Surrogate-model predictions

compound & space group & case & functional & migration barrier [eV] \\
\hline
cadmium telluride & No. 216 & Ge diffusing interstitially, zinc-blende, q=0 & ML-r2SCAN meta-GGA & 0.58 \\
germanium dioxide & No. 136 & Br diffusing interstitially, rutile, q=+1 & ML-r2SCAN meta-GGA & 0.74 \\
beryllium oxide & No. 186 & In diffusing interstitially, wurtzite, q=+3 & estimated r2SCAN meta-GGA & 1.72 \\
aluminum arsenide & No. 216 & Sn diffusing interstitially, zinc-blende, q=+2 & ML-r2SCAN meta-GGA & 1.48 \\
zirconia & No. 14 & diffusion of O-site As via O vacancies, monoclinic, q=+3 & ML-predicted r2SCAN meta-GGA & 2.52 \\